Machine-learning estimates, not calculations

compound	theory	work of separation [J/m^2]
Ir2P (100) (Fm-3m)/BaNbO3 (100) (Pm-3m) stack	surrogate r²SCAN+rVV10	4.3
CsPbBr3 (010) (Pnma)/PtP2 (100) (Pa-3) stack	surrogate r²SCAN+rVV10	0.6